Estimates, from a fitted model

Thanks — so CeCoSn4 has an ML-estimated electrical resistivity ρ of 77 μΩ cm, right?